Properties predicted by machine learning for materials that may not exist (not first-principles results)

We ran ML-r2SCAN + SOC on Ca₂ZnAsI₃ (R3̄) and found that its r2SCAN gap with SOC is 2.02 eV.
When FrAgAc₂F₈ (P2/m) is calculated with ML-r2SCAN + SOC, the r2SCAN gap with SOC is 3.47 eV.
When double perovskite Sm₂NiMnO₆ is calculated with ML-r2SCAN + SOC (remark: 4f levels left out), the r2SCAN gap with SOC is 1.86 eV.
We ran ML-r2SCAN + SOC on CsLi₂NpO₅ (R3m) and found that its r2SCAN gap with SOC is 0.86 eV.
We ran ML-r2SCAN + SOC on C₁₆H₁₂Al₂N₈ (P1̄) and found that its r2SCAN gap with SOC is 2.05 eV.
We ran ML-r2SCAN + SOC on SrLa₄Ti₄O₁₅ (P3c1) and found that its r2SCAN gap with SOC is 3.28 eV.
We ran ML-r2SCAN + SOC on Tl₃Pb₂CaF₉ (P3̄m1) and found that its r2SCAN gap with SOC is 3.58 eV.
We ran ML-r2SCAN + SOC on Hg₁₇N₁₅BrO₂ (P2₁) and found that its r2SCAN gap with SOC is 0.48 eV.
We ran ML-r2SCAN + SOC on SrCaZnAs₂ (Cmc2₁) and found that its r2SCAN gap with SOC is 0.89 eV.
We ran ML-r2SCAN + SOC on C₆H₁₅Cu₆NS₅ (P1̄) and found that its r2SCAN gap with SOC is 1.57 eV.
We ran ML-r2SCAN + SOC on Sr₂GeAs₂ (P2₁/c) and found that its r2SCAN gap with SOC is 0.75 eV.
We ran ML-r2SCAN + SOC on TiVCl₄ (P2/c) and found that its r2SCAN gap with SOC is 1.13 eV.
When C₁₂H₁₃Cl₃O₆ (P2₁) is calculated with ML-r2SCAN + SOC, the r2SCAN gap with SOC is 3.70 eV.
We ran ML-r2SCAN + SOC on Cs2MgFe(CN)6 (Fm-3m) and found that its r2SCAN gap with SOC is 4.72 eV.
When RbLuP₂S₆ (P1̄) is calculated with ML-r2SCAN + SOC, the r2SCAN gap with SOC is 3.02 eV.
When C8H6Si4 (P-1) is calculated with ML-r2SCAN + SOC, the r2SCAN gap with SOC is 2.95 eV.
We ran ML-r2SCAN + SOC on SrIn₂Se₄ (Cc) and found that its r2SCAN gap with SOC is 1.93 eV.
We ran ML-r2SCAN + SOC on Na2CeBr2F4 (C2/m) and found that its r2SCAN gap with SOC is 1.44 eV.
We ran ML-r2SCAN + SOC on ZrSn₂P₁₂ (C2/c) and found that its r2SCAN gap with SOC is 0.21 eV.
When C₄N₄Se (P2₁2₁2₁) is calculated with ML-r2SCAN + SOC, the r2SCAN gap with SOC is 2.35 eV.
We ran ML-r2SCAN + SOC on CsNaPtAs₂ (Cmcm) and found that its r2SCAN gap with SOC is 0.52 eV.
We ran ML-r2SCAN + SOC on C16H13NO3S (P-1) and found that its r2SCAN gap with SOC is 2.97 eV.
When RbSCN (Ima2) is calculated with ML-r2SCAN + SOC, the r2SCAN gap with SOC is 4.67 eV.
When Rb₂BrF (P4/mmm) is calculated with ML-r2SCAN + SOC, the r2SCAN gap with SOC is 5.08 eV.
We ran ML-r2SCAN + SOC on RbKGa₂F₈ (I4̄) and found that its r2SCAN gap with SOC is 6.65 eV.
When KLiZnGe (Cmcm) is calculated with ML-r2SCAN + SOC, the r2SCAN gap with SOC is 0.26 eV.
We ran ML-r2SCAN + SOC on CsBaHfGeF₁₁ (Amm2) and found that its r2SCAN gap with SOC is 7.31 eV.
We ran ML-r2SCAN + SOC on ThPF (R3̄m) and found that its r2SCAN gap with SOC is 1.06 eV.
We ran ML-r2SCAN + SOC on BeSi₂H₆ (Ibam) and found that its r2SCAN gap with SOC is 3.95 eV.
We ran ML-r2SCAN + SOC on TaH6Hf2O2Br3 (P-1) and found that its r2SCAN gap with SOC is 2.23 eV.
We ran ML-r2SCAN + SOC on Li₂Be₅As₄ (Cmcm) and found that its r2SCAN gap with SOC is 0.99 eV.
When Na₄BeGe₂Se₆ (C2) is calculated with ML-r2SCAN + SOC, the r2SCAN gap with SOC is 2.42 eV.